Surrogate-model predictions for possibly hypothetical materials (not first-principles results):

We ran ML-r2SCAN on a neutral barium vacancy defect (VBa) in barium orthosilicate (Ba2SiO4) (No. 62) (in the barium-rich limit) and found that its formation energy is 9.42 eV.
When a neutral Ga vacancy in CuCrGa (Pnma) (Ga-rich) is calculated with ML-r2SCAN, the formation energy is 1.51 eV.